Approximate values: calculated results with some random noise added.

The entry for MoO3/ZrSSe bilayer (remark: unreliable, as it has next to no gap) records the approximate r²SCAN+rVV10 with HSE06 band edges electron barrier from the lower sheet into the upper as about -0.62 eV.
With the approximate DFT-r2SCAN functional, the segregation energy (from the interior of GaAs) for the AlAs/GaAs(001) heterostructure with an interfacial As atom replaced by N (0.78×10¹⁴ per cm²) works out to -1.3 eV.
Question: For B on Si's site next to C on O's site in α-quartz SiO2 (P3221), what is the transition level above valence band (-1/-2) in approximate PBE0? Answer: 6.7 eV.
Based on approximate r²SCAN+rVV10 with HSE06 band edges, the electron barrier from the lower sheet into the upper for GaS/SbI3 bilayer is estimated at about 0.51 eV.
Going by approximate DFT-r2SCAN, the segregation energy (from the interior of Si) for the Ge/Si(001) heterojunction with O incorporated interstitially at the interface (0.84×10¹⁴ per cm²) (remark: a nearly equal site gives another shift) should be -0.1 eV.
Note that the approximate DFT-HSE06 metastable transition level below conduction band (-1/-2) for a complex of a Mg-for-Ti substitution and a Mg-for-Ti substitution in anatase TiO2 (I41/amd) (remark: the host may rearrange around Mg_Ti–Mg_Ti(-1)) is about 2.7 eV.
In the approximate DFT-HSE06 description of C on B's site next to Si on B's site in h-BN (P63/mmc), the transition level above valence band (0/-1) is about 4.27 eV.
The short answer is that the approximate DFT-r2SCAN free energy of segregation to grain boundaries for Zr in the Pd matrix (T = 850 K) is about 0.2 eV.
The approximate DFT-HSE06 prediction for the transition level below conduction band (0/-2) of a complex of H in an interstitial position and interstitial F in cubic CaF2 is about 2.02 eV.
